Surrogate-model predictions

At the ML-HSE06 level, substitutional Na on the Zr sublattice paired with a S atom occupying an O site in HfZrO4 in Pc (an ordered alloy) shows a fixed-charge binding energy for Na_Zr(-1) + S_O(+4) → Na_Zr–S_O(+3) of 3.93 eV.
According to ML-estimated HSE06, a nearest-neighbor pair of an oxygen atom at an interstitial site and substitutional sodium on the silicon sublattice in silicon has a Fermi-level-dependent binding energy at the conduction band's bottom of 0.99 eV.
According to ML-HSE06, the Cl_N-P_Al pair in wurtzite AlN has a binding energy (positive if they attract) (Cl_N(0) + P_Al(-2) → Cl_N–P_Al(-2)) of 3.11 eV.
According to ML-estimated HSE06, a complex of C in place of one Te atom and Fe on the Zn site in cubic ZnTe (remark: shallow levels aren't counted) has a depth of the 0/-1 level below the CBM of 2.05 eV.
At the ML-predicted HSE06 level, the Fe-on-Zr substitution as a nearest neighbour of one Ga atom in place of a host Zr atom in monoclinic ZrO2 shows a pair binding energy (Fe_Zr(-1) + Ga_Zr(-1) → Fe_Zr–Ga_Zr(-2)) of -0.06 eV.
At the estimated HSE06 level, vacancy-mediated W_Zn (V_Zn partner) in charge state -1 in zinc-blende ZnS shows a hopping barrier for long-range diffusion of 1.9 eV.
According to ML-predicted r2SCAN, the interstitial F atom, q = +1 in Y2O3 in Ia-3 (bixbyite) has an energy barrier for diffusion (excluding formation) of 2 eV.
At the estimated HSE06 level, phosphorus on the silicon site beside silver on the silicon site in 4H-SiC (remark: shallow levels aren't counted) shows a ε(-1/-2) referenced to the valence band edge of 2.07 eV.
At the ML-HSE06 level, a Ge_Ti substitution next to Hf in place of one Sr atom in tetragonal SrTiO3 (remark: shallow levels aren't counted) shows a +2/+1 transition level relative to the CBM (downward) of 0.09 eV.
According to ML-predicted HSE06, a nearest-neighbor pair of Zr substituting for Si and a La atom occupying a Hf site in HfSiO4 in I41/amd has a binding energy of the pair in charge state -2 of -0.11 eV.
At the ML-estimated HSE06 level, the As_N-Cl_N pair in hexagonal GaN (remark: shallow levels aren't counted) shows a location of ε(+2/0) above the valence band edge of 2.99 eV.
At the estimated HSE06 level, the first-neighbour pair formed by the Y-on-Ce substitution and a vacant O site in fluorite CeO2 (remark: shallow levels aren't counted) shows a transition level for +2/+1 relative to the VBM of 0.52 eV.
At the estimated r2SCAN level, Hf(i)^+3 in ZnSe in F-43m (zinc-blende) shows an activation energy for migration of 1.47 eV.
At the ML-estimated HSE06 level, the nearest-neighbour configuration of one Ta atom in place of a host Ga atom and one As atom in place of a host Ga atom in zinc-blende GaAs (remark: shallow levels aren't counted) shows a (+2/+1) level measured from the valence band maximum of 0.64 eV.
According to surrogate HSE06, a complex of Y replacing a Ga atom and the O vacancy in InGaZnO4 in P2/m (an ordered alloy) (remark: shallow levels aren't counted) has a ε(+2/0) − E_V of 2.57 eV.
At the estimated HSE06 level, P on the O site paired with a O vacancy carrying total charge -1 in La2O3 in P-3m1 (hexagonal) shows a long-range migration barrier of 2.98 eV.
According to ML-predicted DFT-HSE06, a defect pair of Sn on the B site and interstitial vanadium in hexagonal BN (remark: shallow levels aren't counted) has a transition level below conduction band (+1/0) of 2.11 eV.
At the estimated HSE06 level, N on Ge's site next to interstitial F in germanium (remark: shallow levels aren't counted) shows a location of ε(0/-2) above the valence band edge of 0.75 eV.
According to ML-predicted r2SCAN, interstitially diffusing Ta, q = +5 in Sc2O3 (bixbyite) has a migration enthalpy of 2.51 eV.
According to surrogate HSE06, Zr migration by the interstitial mechanism in WSe2 in P63/mmc (bulk 2H, charge +2) has an energy barrier for diffusion (excluding formation) of 1.75 eV.
According to ML-estimated HSE06, S on the O sublattice as a nearest neighbour of the S-on-O substitution in bixbyite In2O3 has a binding energy of the neutral pair of 0.21 eV.
According to ML-HSE06, Mo at a site normally held by Ga with Cr at an interstitial site as its nearest neighbour in β-Ga2O3 (remark: shallow levels aren't counted) has a +3/+2 ionization level above the VBM of 2.19 eV.
At the estimated HSE06 level, N on O's site next to S on O's site in θ-Al2O3 in C2/m shows a binding energy (positive if they attract) (between neutral defects) of 0.29 eV.
According to estimated HSE06, a Na interstitial beside Sb at a C site in diamond has a binding energy (positive if they attract) (Sb_C(+1) + Na_i(+1) + 2 e⁻ → Sb_C–Na_i(0)) of 0.85 eV.
According to ML-HSE06, the Be-on-Mg substitution immediately neighbouring substitutional Ca on the Mg site in MgO in Fm-3m has a binding energy (positive if they attract) (Fermi level at mid-gap) of 0.29 eV.
At the ML-estimated HSE06 level, a vacant O site paired with one Ca atom in place of a host Be atom at nearest-neighbour distance in wurtzite BeO in P63mc shows a binding energy of the pair in charge state -1 of 3.02 eV.
According to ML-estimated HSE06, Ca on the Mo site next to La at a Mo site in 2H-MoS2 has a binding energy with the Fermi level at mid-gap of 0.27 eV.
At the surrogate HSE06 level, Co at an interstitial site and Na substituting for Hf on neighbouring sites in polar orthorhombic HfO2 (remark: shallow levels aren't counted) shows a -3/-4 ionization level above the VBM of 5.56 eV.
At the ML-predicted HSE06 level, a complex of fluorine on the oxygen site and silicon on the copper site in cuprite Cu2O (remark: shallow levels aren't counted) shows an energy of the +2/+1 transition below the conduction band bottom of 1.9 eV.
According to ML-estimated HSE06, C replacing a P atom next to a P vacancy in zinc-blende GaP (remark: shallow levels aren't counted) has a 0/-2 level, VBM-referenced of 1.51 eV.
At the surrogate HSE06 level, a missing S atom next to an extra, interstitial F atom in bulk 2H-WS2 shows a complex binding energy with E_F at the conduction band's bottom of 0.37 eV.
According to ML-predicted r2SCAN, Br migration by the vacancy mechanism in CoSi2 in Fm-3m (fluorite-type, on Si's site, paired with a vacancy of Si) has a hopping barrier for long-range diffusion of 1.82 eV.